Within ML-DFT (r2SCAN), the Ba-Y-Au-Ir compound BaYAu2Ir [No. 119] is found to have an interband ε2 (0.5 eV) of 38. Within ML-DFT (r2SCAN), the cerium platinum indium silicide CePt2InSi [No. 129] is found to have an interband ε2 (0.5 eV) of 74. Within ML-DFT (r2SCAN), Cu2Ni2Ir2ZnAl [No. 115] is found to have an interband ε2 (0.5 eV) of 57. Within ML-DFT (r2SCAN), the strontium magnesium rhodium sulfide Sr2MgRh4S3 [No. 115] is found to have an interband ε2 (0.5 eV) of 35. Within ML-DFT (r2SCAN), the Fe-Au-Ga compound Fe5Au2Ga [No. 139] is found to have an interband ε2 (0.5 eV) of 75. the Ca-Pt-Zn-In compound Ca2Pt3Zn4In [No. 115] was studied in ML-DFT (r2SCAN), where its interband ε2 (0.5 eV) equals 83. Within ML-DFT (r2SCAN), Mg2PdZn3 [R-3m] is found to have an interband ε2 (0.5 eV) of 45. Gd4Ni7Sb8Pt [No. 129] was studied in ML-DFT (r2SCAN), where its interband ε2 (0.5 eV) equals 74. Within ML-DFT (r2SCAN), the gold iron antimonide Au2FeSb [No. 123] is found to have an interband ε2 (0.5 eV) of 60. Within ML-DFT (r2SCAN), TaMo2 [Fd-3m] is found to have an interband ε2 (0.5 eV) of 36. the La-Sn compound La2Sn [No. 129] was studied in ML-DFT (r2SCAN), where its interband ε2 (0.5 eV) equals 35. the terbium rhodium carbide Tb12Rh5C15 [No. 189] was studied in ML-DFT (r2SCAN), where its interband ε2 (0.5 eV) equals 19. the lanthanum gold antimonide La2Au3Sb [No. 69] was studied in ML-DFT (r2SCAN), where its interband ε2 (0.5 eV) equals 36. the Nb-Pd-In compound Nb2Pd3In2 [No. 166] was studied in ML-DFT (r2SCAN), where its interband ε2 (0.5 eV) equals 53. Within ML-DFT (r2SCAN), Ti3RhIn2 [P4/mmm] is found to have an interband ε2 (0.5 eV) of 47. the thorium silver silicide ThAg2Si2 [No. 129] was studied in ML-DFT (r2SCAN), where its interband ε2 (0.5 eV) equals 46. Pd12CuZn3 [Pcca] was studied in ML-DFT (r2SCAN), where its interband ε2 (0.5 eV) equals 100. Within ML-DFT (r2SCAN), the Sc-Ir-Hf compound Sc4Ir5Hf [No. 123] is found to have an interband ε2 (0.5 eV) of 63. the Co-Rh-Ir compound Co3RhIr4 [No. 63] was studied in ML-DFT (r2SCAN), where its interband ε2 (0.5 eV) equals 161. LaIr2GeAs [P4/nmm] was studied in ML-DFT (r2SCAN), where its interband ε2 (0.5 eV) equals 35. the Ru-Ir-Ti compound RuIr5Ti4 [No. 12] was studied in ML-DFT (r2SCAN), where its interband ε2 (0.5 eV) equals 49. V3MgAu4 [I41md] was studied in ML-DFT (r2SCAN), where its interband ε2 (0.5 eV) equals 57. Within ML-DFT (r2SCAN), the barium titanium arsenide BaTiAs2 [No. 166] is found to have an interband ε2 (0.5 eV) of 12. Within ML-DFT (r2SCAN), the titanium palladium antimonide Ti2PdSb3 [No. 115] is found to have an interband ε2 (0.5 eV) of 47. Within ML-DFT (r2SCAN), the Ba-Pt-Au-Mn compound BaPt3AuMn [No. 187] is found to have an interband ε2 (0.5 eV) of 31. Within ML-DFT (r2SCAN), the bismuth palladium platinum carbide Bi3PdPt6C5 [No. 123] is found to have an interband ε2 (0.5 eV) of 40. Within ML-DFT (r2SCAN), Ba2PdAl2 [C2/m] is found to have an interband ε2 (0.5 eV) of 54. the zirconium technetium arsenide ZrTcAs [No. 189] was studied in ML-DFT (r2SCAN), where its interband ε2 (0.5 eV) equals 33. the strontium silver germanide Sr3Ag2Ge4 [No. 12] was studied in ML-DFT (r2SCAN), where its interband ε2 (0.5 eV) equals 24. Within ML-DFT (r2SCAN), Er4NiRh3 [Pmmm] is found to have an interband ε2 (0.5 eV) of 74. Within ML-DFT (r2SCAN), the Zr-Rh-Pt-Cu compound ZrRhPtCu [No. 47] is found to have an interband ε2 (0.5 eV) of 5. Ni2SiAs [No. 14] was studied in ML-DFT (r2SCAN), where its interband ε2 (0.5 eV) equals 54.